Neural-network predictions (not calculations).

ML-DFT (r2SCAN) run on CuZnAs(11-20) surface [P6_3mc, No. 186] finished: DFT-r2SCAN HCOO adsorption energy = -1.51 eV
ML-RPBE run on Th3As2Te [P63/mmc], (10-12) surface finished: E_ads(H) from RPBE = -0.76 eV